Estimates for ideal, clean interfaces

cubic SrZrO3(100)/cubic LaN(100) interface
functional: ML-r²SCAN+rVV10
work per unit area to separate the interface into two free surfaces: 1.33 J m⁻²

cubic ScAs(100)/rock-salt HgPo(100) interface
functional: ML-r²SCAN+rVV10
work per unit area to separate the interface into two free surfaces: 0.79 J m⁻²

NaCl-type LaBi(100)/cubic Mg3NF3(100) interface
functional: ML-r²SCAN+rVV10
remark: this method failed a lab check: work of separation
work per unit area to separate the interface into two free surfaces: 0.48 J m⁻²

orthorhombic RuGa2(111)/PuBr3-type DyCl3(001) interface
functional: ML-r²SCAN+rVV10
work per unit area to separate the interface into two free surfaces: 0.48 J m⁻²

orthorhombic BaAg2(121)/MAX-phase V2GaC(0001) interface
functional: ML-r²SCAN+rVV10
work per unit area to separate the interface into two free surfaces: 2.21 J m⁻²

cubic YP(100)/hexagonal SrP(10-10) interface
functional: ML-r²SCAN+rVV10
remark: this method failed a lab check: work of separation
work per unit area to separate the interface into two free surfaces: 1.04 J m⁻²

tetragonal Nb5Si3(100)/body-centered tetragonal In(110) interface
functional: ML-r²SCAN+rVV10
work per unit area to separate the interface into two free surfaces: 2.58 J m⁻²

trigonal Te(10-10)/cubic HfO2(110) interface
functional: ML-r²SCAN+rVV10
work per unit area to separate the interface into two free surfaces: 0.47 J m⁻²

α-Al(111)/trigonal Tm2O2S(0001) interface
functional: ML-r²SCAN+rVV10
remark: this method failed a lab check: work of separation
work per unit area to separate the interface into two free surfaces: 1.43 J m⁻²

YVO4(100) (zircon structure) covered by Au(001)
functional: ML-r²SCAN+rVV10
remark: this method failed a lab check: a work of adhesion's change between two substrates
reversible work per unit area to separate the interface into two free surfaces: 0.63 J m⁻²

wurtzite-stannite Cu2MgSiSe4(010)/monoclinic MgGeO3(11-1) interface
functional: ML-r²SCAN+rVV10
work per unit area to separate the interface into two free surfaces: 0.69 J m⁻²

face-centered cubic Ag(100)/cubic LaP(100) interface
functional: ML-r²SCAN+rVV10
remark: this method failed a lab check: work of separation
work per unit area to separate the interface into two free surfaces: 1.31 J m⁻²

P63/mmc Be(0001) on F-43m CdTe(111)B
functional: ML-r²SCAN+rVV10
remark: this method failed a lab check: work of separation
work per unit area to separate the interface into two free surfaces: 0.56 J m⁻²

hexagonal LiPd(10-10)/cubic Sr3SnO(100) interface
functional: ML-r²SCAN+rVV10
work per unit area to separate the interface into two free surfaces: 2.07 J m⁻²

B2 ErMg(110)/tetragonal Cr5B3(001) interface
functional: ML-r²SCAN+rVV10
work per unit area to separate the interface into two free surfaces: 3.77 J m⁻²

cubic FeSi(110)/cubic BP(110) interface
functional: ML-r²SCAN+rVV10
work per unit area to separate the interface into two free surfaces: 3.07 J m⁻²

cubic Ir(111)/tetragonal CaMoO4(101) interface
functional: ML-r²SCAN+rVV10
remark: this method failed a lab check: work of separation
work per unit area to separate the interface into two free surfaces: 0.88 J m⁻²

Cmcm CrB(111) on P6222 TaGe2(10-10)
functional: ML-r²SCAN+rVV10
work per unit area to separate the interface into two free surfaces: 3.67 J m⁻²

Fd-3m YRh2(110) on P63/mmc Ti(0001)
functional: ML-r²SCAN+rVV10
work per unit area to separate the interface into two free surfaces: 4.97 J m⁻²

YSi(010) (CrB structure) covered by K(110)
functional: ML-r²SCAN+rVV10
remark: this method has passed no lab check, and failed one on pairs that react
reversible work per unit area to separate the interface into two free surfaces: 0.56 J m⁻²

rhombohedral Bi(0001)/cubic Yb(111) interface
functional: ML-r²SCAN+rVV10
work per unit area to separate the interface into two free surfaces: 1.16 J m⁻²

P4/nmm InBi(001) on Fm-3m Pb(100)
functional: ML-r²SCAN+rVV10
work per unit area to separate the interface into two free surfaces: 0.65 J m⁻²

N-terminated Ta2N(0001) (ε-Fe2N structure) covered by Ir(111)
functional: ML-r²SCAN+rVV10
remark: this method has passed no lab check, and failed one on pairs that react
reversible work per unit area to separate the interface into two free surfaces: 2.86 J m⁻²

I-42d SiO2(101) on R-3c TeO3(0001)
functional: ML-r²SCAN+rVV10
work per unit area to separate the interface into two free surfaces: 3.17 J m⁻²

cubic YSe(100)/tetragonal AlInAs2(100) [zincblende (110)] interface
functional: ML-r²SCAN+rVV10
remark: this method failed a lab check: work of separation
work per unit area to separate the interface into two free surfaces: 1.09 J m⁻²

Sn(100) on Si-ended CoSi(111) (FeSi structure)
functional: ML-r²SCAN+rVV10
remark: this method has passed no lab check, and failed one on pairs that react
reversible work per unit area to separate the interface into two free surfaces: 2.16 J m⁻²

tetragonal Ba2SnO4(001)/tetragonal GeO2(100) interface
functional: ML-r²SCAN+rVV10
work per unit area to separate the interface into two free surfaces: 0.4 J m⁻²

cubic LaNi2(100)/orthorhombic AlGaN2(010) [wurtzite (10-10)] interface
functional: ML-r²SCAN+rVV10
remark: this method failed a lab check: work of separation
work per unit area to separate the interface into two free surfaces: 2.64 J m⁻²

Cu3Au-type PaIr3(100)/hexagonal PtSn(10-11) interface
functional: ML-r²SCAN+rVV10
work per unit area to separate the interface into two free surfaces: 3.41 J m⁻²

cubic RuGe(110)/orthorhombic Si2CN4(100) interface
functional: ML-r²SCAN+rVV10
work per unit area to separate the interface into two free surfaces: 1.26 J m⁻²

P4/nmm Bi2OS2(001) on P21/c Ba2TiO4(001)
functional: ML-r²SCAN+rVV10
work per unit area to separate the interface into two free surfaces: 0.55 J m⁻²

cubic AlAs(100)/trigonal MgBe2N2(10-11) interface
functional: ML-r²SCAN+rVV10
work per unit area to separate the interface into two free surfaces: 0.89 J m⁻²